# Learned estimates of DFT results for possibly hypothetical materials (not simulated directly)

With an ML model of a dielectric-dependent hybrid with spin–orbit coupling, we obtain for the LaGaO3/BiScO3 interface grown on PrScO3(001) (remark: this method failed a lab check) a hole barrier from LaGaO3 into BiScO3 of -0.83 eV.
Calculations on the KNb0.5Ta0.5O3/SrSnO3 interface grown on KTaO3(001) with an ML model of a dielectric-dependent hybrid with spin–orbit coupling (remark: this method failed a lab check) yield a hole barrier from KTa0.5Nb0.5O3 into SrSnO3 of 0.58 eV.
With an ML model of a dielectric-dependent hybrid with spin–orbit coupling, we obtain for the CaZrO3/LaAlO3 interface grown on Sr0.5Pb0.5SnO3(001) (remark: this method failed a lab check) a hole barrier from CaZrO3 into LaAlO3 of -0.58 eV.
Calculations on the BiLu0.75Al0.25O3/LaSc0.5Al0.5O3 interface grown on KTaO3(001) with an ML model of a dielectric-dependent hybrid with spin–orbit coupling (remark: this method failed a lab check) yield a hole barrier from BiAl0.25Lu0.75O3 into LaAl0.5Sc0.5O3 of 1.01 eV.
With an ML model of a dielectric-dependent hybrid with spin–orbit coupling, we obtain for the Ca0.5Sr0.5SnO3/BiY0.5Al0.5O3 interface grown on SrSn0.5Ti0.5O3(001) (remark: this method failed a lab check) a hole barrier from Sr0.5Ca0.5SnO3 into BiAl0.5Y0.5O3 of -1.35 eV.
Calculations on Ba0.5Pb0.5TiO3/Ba0.5Pb0.5Hf0.25Ti0.75O3 on GdScO3(001) with an ML model of a dielectric-dependent hybrid with spin–orbit coupling (remark: this method failed a lab check) yield a hole barrier from Ba0.5Pb0.5TiO3 into Ba0.5Pb0.5Hf0.25Ti0.75O3 of 0.21 eV.
Calculations on the β-AlGaO3/β-AlGa0.75In0.25O3 interface grown on β-Al0.25In0.25Ga1.5O3(010) with an ML model of a dielectric-dependent hybrid with spin–orbit coupling (remark: this method failed a lab check) yield a hole barrier from β-AlGaO3 into β-AlIn0.25Ga0.75O3 of 0.09 eV.
Calculations on the Sr0.5Ba0.5TiO3/Pb0.5Ba0.5TiO3 interface grown on K0.5Ag0.5TaO3(001) with an ML model of a dielectric-dependent hybrid with spin–orbit coupling (remark: this method failed a lab check) yield a hole barrier from Ba0.5Sr0.5TiO3 into Ba0.5Pb0.5TiO3 of -0.63 eV.
Calculations on the Sr0.5Ba0.5TiO3/LaY0.75Al0.25O3 interface grown on SrSnO3(001) with an ML model of a dielectric-dependent hybrid with spin–orbit coupling (remark: this method failed a lab check) yield a hole barrier from Ba0.5Sr0.5TiO3 into LaAl0.25Y0.75O3 of 0.40 eV.
Calculations on the AgNb0.75Ta0.25O3/Sr0.5Ba0.5TiO3 interface grown on AgNbO3(001) with an ML model of a dielectric-dependent hybrid with spin–orbit coupling (remark: this method failed a lab check) yield a hole barrier from AgTa0.25Nb0.75O3 into Ba0.5Sr0.5TiO3 of 0.43 eV.
Calculations on β-Al0.5In0.5GaO3/β-Al1.5Ga0.5O3 on β-Al0.25In0.25Ga1.5O3(001) with an ML model of a dielectric-dependent hybrid with spin–orbit coupling (remark: this method failed a lab check) yield a hole barrier from β-Al0.5In0.5GaO3 into β-Al1.5Ga0.5O3 of 0.48 eV.
With an ML model of a dielectric-dependent hybrid with spin–orbit coupling, we obtain for the LaY0.25Sc0.75O3/BaSn0.5Hf0.5O3 interface grown on LaScO3(001) (remark: this method failed a lab check) a hole barrier from LaSc0.75Y0.25O3 into BaHf0.5Sn0.5O3 of 0.57 eV.
Calculations on the PbTiO3/Sr0.5Ba0.5TiO3 interface grown on KNbO3(001) with an ML model of a dielectric-dependent hybrid with spin–orbit coupling (remark: this method failed a lab check) yield a hole barrier from PbTiO3 into Ba0.5Sr0.5TiO3 of 0.83 eV.
With an ML model of a dielectric-dependent hybrid with spin–orbit coupling, we obtain for the PbSnO3/CaHfO3 interface grown on Ba0.5Pb0.5TiO3(001) (remark: this method failed a lab check) a hole barrier from PbSnO3 into CaHfO3 of 0.82 eV.
With an ML model of a dielectric-dependent hybrid with spin–orbit coupling, we obtain for KTaO3/SrSnO3 on PbSnO3(001) (remark: this method failed a lab check) a hole barrier from KTaO3 into SrSnO3 of 0.56 eV.
Calculations on the β-Al1.5In0.25Ga0.25O3/β-AlGa0.5In0.5O3 interface grown on β-Al0.5In0.5GaO3(001) with an ML model of a dielectric-dependent hybrid with spin–orbit coupling (remark: this method failed a lab check) yield a hole barrier from β-Al1.5In0.25Ga0.25O3 into β-AlIn0.5Ga0.5O3 of -0.23 eV.
With an ML model of a dielectric-dependent hybrid with spin–orbit coupling, we obtain for the β-Ga0.75Al1.25O3/β-Ga0.5Al1.5O3 interface grown on β-Al1.5Ga0.5O3(−201) (remark: this method failed a lab check) a hole barrier from β-Al1.25Ga0.75O3 into β-Al1.5Ga0.5O3 of 0.09 eV.
Calculations on K0.5Ag0.5NbO3/CaTiO3 on Ba0.5Sr0.5TiO3(001) with an ML model of a dielectric-dependent hybrid with spin–orbit coupling (remark: this method failed a lab check) yield a hole barrier from K0.5Ag0.5NbO3 into CaTiO3 of 0.35 eV.
Calculations on the β-AlGaO3/β-Al0.75In0.5Ga0.75O3 interface grown on β-Al1.5In0.25Ga0.25O3(−201) with an ML model of a dielectric-dependent hybrid with spin–orbit coupling (remark: this method failed a lab check) yield a hole barrier from β-AlGaO3 into β-Al0.75In0.5Ga0.75O3 of -0.57 eV.
With an ML model of a dielectric-dependent hybrid with spin–orbit coupling, we obtain for the PbTiO3/Ba0.5Sr0.5Hf0.25Ti0.75O3 interface grown on NaTa0.75Nb0.25O3(001) (remark: this method failed a lab check) a hole barrier from PbTiO3 into Ba0.5Sr0.5Hf0.25Ti0.75O3 of 1.17 eV.
Calculations on β-Al0.25In0.25Ga1.5O3/β-Al1.25Ga0.75O3 on β-Ga2O3(010) with an ML model of a dielectric-dependent hybrid with spin–orbit coupling (remark: this method failed a lab check) yield a hole barrier from β-Al0.25In0.25Ga1.5O3 into β-Al1.25Ga0.75O3 of 0.07 eV.
Calculations on AgNbO3/KNbO3 on Ba0.5Sr0.5TiO3(001) with an ML model of a dielectric-dependent hybrid with spin–orbit coupling (remark: this method failed a lab check) yield a hole barrier from AgNbO3 into KNbO3 of 0.72 eV.
Calculations on the β-Al1.25In0.25Ga0.5O3/β-Al0.5In0.25Ga1.25O3 interface grown on β-Ga2O3(001) with an ML model of a dielectric-dependent hybrid with spin–orbit coupling (remark: this method failed a lab check) yield a hole barrier from β-Al1.25In0.25Ga0.5O3 into β-Al0.5In0.25Ga1.25O3 of -0.28 eV.
Calculations on the β-Ga2O3/β-Ga0.75Al1.25O3 interface grown on β-Ga2O3(−201) with an ML model of a dielectric-dependent hybrid with spin–orbit coupling (remark: this method failed a lab check) yield a hole barrier from β-Ga2O3 into β-Al1.25Ga0.75O3 of 0.27 eV.